A fitted model's guesses.

According to ML-DFT (r2SCAN), a crystalline TlOs gate electrode on amorphous HfO2 (remark: a learned potential made the glass; this method failed a lab check) has an effective gate work function φ_m,eff of 4.16 eV.